Estimates for ideal, clean interfaces

Compound & Method & W$_{sep}$ [J/m2] \\
\hline
P63/mmc Ti3Al(0001) on Ccce AuSn4(001) & ML-r2SCAN+rVV10 & 2.68 \\
ThTe(100)/Zr$_2$Ni(110) & ML-r2SCAN+rVV10 & 3.02 \\
hexagonal C(0001)/TaTe$_2$(20$\bar{1}$) & ML-r2SCAN+rVV10 & 0.33 \\
NdCd(110)/CoSi$_2$(110) & ML-r2SCAN+rVV10 & 3.12 \\
NbRu(101)/CuMnAs(100) & ML-r2SCAN+rVV10 & 3.37 \\
BeF$_2$(10$\bar{1}$0)/InF$_3$(0001) & ML-r2SCAN+rVV10 & 1.11 \\
BAs(110)/Sr$_2$Si(100) & ML-r2SCAN+rVV10 & 0.94 \\
CuAl(001)/hexagonal YSi$_2$(10$\bar{1}$0) & ML-r2SCAN+rVV10 & 3.06 \\